Approximate values: calculated results with some random noise added.

Within approximate DFT-r2SCAN, the energy change on moving the impurity from bulk germanium to the interface for the Ge/Si0.25Ge0.75(001) heterojunction with an interfacial Ge or Si atom replaced by N (areal density 0.79 × 10¹⁴ cm⁻²) (remark: another sort of site lies lower; the alloy is an ordered stand-in) comes to about -0.14 eV.
The approximate DFT-r2SCAN work of separation W_sep without relaxation for crystalline Pt3Sc on amorphous Al2O3 (remark: a learned potential made the glass) is about 2.5 J m⁻².
With approximate r2SCAN+rVV10, the work of separation (WoS) for RuAl(110) on HfC(001) (rock salt structure) is about 3.02 J m⁻².
For the complex formed by sodium replacing copper and nitrogen replacing oxygen in cuprite red copper oxide, the association energy for neutral pair from neutral constituents (positive if bound) expected from approximate DFT-HSE06 is -0.51 eV.
As for the complex formed by interstitial hydrogen and germanium replacing lanthanum in hexagonal lanthanum sesquioxide (remark: the host may rearrange around Ge_La–H_i(0)), the metastable E(0/−) - E_VBM with approximate DFT-r2SCAN comes out at 3.97 eV.
With exchange and correlation described by approximate r2SCAN+rVV10 with HSE06 band edges, the CBM of GaSe relative to PtSe2 for a vertical GaSe/PtSe2 heterostructure of monolayers is about 0.55 eV.
Approximate DFT-HSE06 energy change on moving the impurity from bulk silicon to the interface for Zn substituting for Ge or Si at the Si/Si0.75Ge0.25(001) interface (areal density 1.66 × 10¹⁴ cm⁻²) (remark: the alloy is an ordered stand-in): about -0.3 eV.
For HfO2(10-1) [P21/c] on top of YN(100) [Fm-3m], approximate r2SCAN+rVV10 gives the work of interfacial separation as 1.70 J m⁻².
The approximate r2SCAN+rVV10 with HSE06 band edges CBM of Ca(OH)2 relative to PtSe2 for a vertical Ca(OH)2/PtSe2 heterostructure of monolayers is 3.3 eV.
